Approximate values from a learned model for real and hypothetical materials:

[ML-r2SCAN and r2SCAN+rVV10] TaCa3F11 (P-1, no. 2): optical permittivity ε_opt = 2.40
[ML-r2SCAN meta-GGA] TlHSO4 (P21/m), (101) surface: surface energy σ = 0.15 J/m^2
[ML-G0W0 with spin-orbit coupling] Cs2CuP (P212121): predicted energy band gap = 1.60 eV
[ML-r2SCAN+rVV10 with HSE06 band edges] monolayer BiOI on W(100) (remark: this method failed a lab check): n-SBH = -0.70 eV
[ML-r2SCAN meta-GGA] Ga5ReTi4 (001) (P4/mmm, no. 123): workfunction = 4.13 eV
[an ML model of a dielectric-dependent hybrid + SOC] K0.5Na0.5Nb0.5Sb0.5O3/K0.5Ag0.5TaO3 on LaAl0.75Lu0.25O3(001) (remark: this method failed a lab check): valence-band offset (first layer minus the second layer) = -0.91 eV
[ML-r2SCAN meta-GGA] ordered MgSe0.8S0.2 (R-3m, no. 166): ε_elec from r2SCAN = 5.67
[ML-r2SCAN, quasi-harmonic to first order] Sc9Na3Cs2N14 (R-3m, no. 166): r2SCAN-calculated average linear thermal expansivity at T = 300 K = 12.8 ×10⁻⁶ K⁻¹
[ML-DFT (PBEsol)] Sc2RaO2 (I4/mmm, no. 139): room-temperature resistivity = 43.4 micro-ohm cm
[ML-r2SCAN+rVV10 with HSE06 band edges] P-3m1 Sc2C(0001) on Fd-3m C(100) (remark: this method failed a lab check): n-SBH = 4.28 eV
[ML-HSE06 hybrid DFT] Nb4Ba5O15 (P-3m1, no. 164), point defect Si(O) (remark: further charges may be stable): ε(0/1-) − E_v = 3.27 eV
[ML-r2SCAN meta-GGA] Ni12In3Sb (P4/mmm): incompressibility = 176 GPa
[ML-HSE06 hybrid DFT] Y4Co2Ni7Bi2P3 (I4/mmm): predicted energy band gap = 0.00 eV
[ML-r2SCAN with HSE06 band edges] Si (Fd-3m, no. 227), point defect Ga(Si), Δμ at the growth limit of lowest defect ΔH_f (remark: further charges may be stable): midgap formation energy = 0.54 eV
[ML-r2SCAN meta-GGA] ThHf2 (P21/m), (010) surface: workfunction = 3.66 eV
[ML-HSE06 hybrid DFT] GaNH3F3 (131) (Aem2, no. 39), from the bulk band edges: ionisation energy = 10.24 eV